Crystal; Space group; System; Functional; VBM depth below vacuum [eV]
HfMg₂Se₄Sn₂Te₄; P2₁/c; (100) slab; ML-r2SCAN+rVV10; 5.47
Ge₂O₇Sr₃; I4/mmm; (001) slab; ML-r2SCAN meta-GGA; 3.83
HfLi₂S₃; C2/m; (001) slab; ML-r2SCAN meta-GGA; 4.64
GdO₄Ta; C2/c; (010) slab; ML-r2SCAN meta-GGA; 7.71